Bi2Ga2Sr in P2/m, monoclinic / ML-r2SCAN+rVV10 / shear modulus: 20.4 GPa
Ge9Sc6Zr10 in I-4m2, tetragonal / ML-r2SCAN / shear modulus: 66 GPa
La3GeSn12 in P4/mmm / ML-r2SCAN / shear modulus: 22.1 GPa
RhSr3Zn2 in Pnma, orthorhombic / ML-r2SCAN+rVV10 / shear modulus: 13.7 GPa
AgAuLaPd in R3m, rhombohedral / ML-r2SCAN / shear modulus: 25.7 GPa
Fe4YMg12Al12 in I-43m / ML-r2SCAN / shear modulus: 45.3 GPa
CsCePdS3 in P21/m / ML-r2SCAN+rVV10 / shear modulus: 16.2 GPa
Ca4Sb in P4/nmm / ML-r2SCAN / shear modulus: 17.6 GPa
AlCoNb in P4_122, tetragonal / ML-r2SCAN / shear modulus: 97 GPa
ordered Rb0.5Na0.5Bi2 in P6/mmm, hexagonal / ML-r2SCAN+rVV10 / shear modulus: 9.3 GPa
AgIrO6V in P-31c, trigonal / ML-r2SCAN / shear modulus: 33.4 GPa
V2Fe4Si5 in Ibam / ML-r2SCAN+rVV10 / shear modulus: 120 GPa